LaPd5 on Si(111), with segregated Ge by ML-r2SCAN with HSE06 band edges (remark: this method failed a lab check) → electron barrier 0.6 eV
MoN on β-Ga2O3(100) by ML-r2SCAN with HSE06 band edges (remark: this method failed a lab check) → electron barrier 0.5 eV
ZrNi2Ga on β-Ga2O3(100) by ML-r2SCAN with HSE06 band edges (remark: this method failed a lab check) → electron barrier 0.1 eV
ZrIr3 on Si(001) by ML-r2SCAN with HSE06 band edges (remark: this method failed a lab check) → electron barrier 0.5 eV
RhTe on Si(110), with interfacial Se by ML-r2SCAN with HSE06 band edges (remark: this method failed a lab check) → electron barrier 0.4 eV
ScSi on AlN(000-1) by ML-r2SCAN with HSE06 band edges (remark: this method failed a lab check) → electron barrier 2.5 eV
CrB on ZnTe(001) by ML-r2SCAN with HSE06 band edges (remark: this method failed a lab check) → electron barrier 1.4 eV
Li on AlN(0001) by ML-r2SCAN with HSE06 band edges (remark: this method failed a lab check) → electron barrier 1.9 eV
PdSb2 on 6H-SiC(000-1) by ML-r2SCAN with HSE06 band edges (remark: this method failed a lab check) → electron barrier 1.3 eV
TiIr3 on Si(110) by ML-r2SCAN with HSE06 band edges (remark: this method failed a lab check) → electron barrier 0.6 eV
LaSe on c-BN(110) by ML-r2SCAN with HSE06 band edges (remark: this method failed a lab check) → electron barrier 1.8 eV
Er2Pt on GaN(000-1) by ML-r2SCAN with HSE06 band edges (remark: this method failed a lab check; 4f levels left out) → electron barrier 0.4 eV
Sc3RuC4 on AlGaSb2(001) by ML-r2SCAN with HSE06 band edges (remark: this method failed a lab check) → electron barrier 0.3 eV
RhPb on Si(001), with segregated Zr by ML-r2SCAN with HSE06 band edges (remark: this method failed a lab check) → electron barrier 0.5 eV
ScB12 on Si(110), with segregated Ga by ML-r2SCAN with HSE06 band edges (remark: this method failed a lab check) → electron barrier 0.5 eV
OsB2 on GaN(000-1) by ML-r2SCAN with HSE06 band edges (remark: this method failed a lab check) → electron barrier 0.3 eV